Machine-learning estimates for known or invented materials (not calculations):

At the ML-DFT-r2SCAN level, LaMg4Sc3Au3ClO12 (R-3m) shows a static dielectric constant ε0 of 15.8. According to ML-DFT-r2SCAN, the (Co_Mg + Mg_Co) defect complex in MgCoGe (P4/nmm) (charge: 0) has an E_f (close antisite pair) of 2.41 eV. At the ML-HSE06 + SOC level, the Al0.4375In0.5625As–In0.4375Al0.5625As0.875Sb0.125 heterointerface, pseudomorphic on Al0.3125Ga0.6875As(001) (remark: this method failed a lab check) shows a conduction band offset Ec(In0.4375Al0.5625As0.875Sb0.125) − Ec(Al0.4375In0.5625As) of 0.09 eV. At the ML-DFT-r2SCAN level, NaLaNbO4 (P4/nmm) shows a G-modulus of 50 GPa. According to ML-r²SCAN+rVV10, 1L ZrS2 contacted by Ni(111) has an energy per unit area to separate the interface into unrelaxed slabs of 1.60 J m-2. According to ML-r²SCAN+rVV10, cubic KCl(110) covered by cubic BaSnO3(100) (remark: this method failed a lab check) has a work of separation W_sep of 0.69 J m-2. At the ML-r²SCAN+rVV10 level, K2Yb7Ta7Fe14 (I4/mmm) shows a heat of formation of 0.11 eV atom⁻¹. According to ML-HSE06 + SOC, the In0.25Ga0.75Sb–In0.375Al0.625As0.875Sb0.125 heterointerface, pseudomorphic on GaP0.3125Sb0.6875(001) (remark: this method failed a lab check) has a valence band offset Ev(In0.25Ga0.75Sb) − Ev(In0.375Al0.625As0.875Sb0.125) of 1.08 eV. According to ML-DFT-r2SCAN, a largely disordered CuSr gate on a-Al2O3 (remark: a learned potential made the glass) has a work per unit area to separate the interface without relaxation of 2.74 J m-2. At the ML-r²SCAN with HSE06 band edges level, a Nb dopant on a Zr site (Nb_Zr) in orthorhombic zirconium tungstate phosphate (remark: further charges may be stable) shows a trap level Et − Ev (0/+) of 3.73 eV. At the ML-r²SCAN+rVV10 level, amorphous Zr91Hf6Ti3 oxide (remark: a learned potential made the glass) shows a Young's modulus E of 141 GPa. At the ML-r²SCAN with HSE06 band edges level, the Nb5Si3/6H-SiC(0001) interface (remark: this method failed a lab check) shows a barrier height ΦBn of 1.03 eV.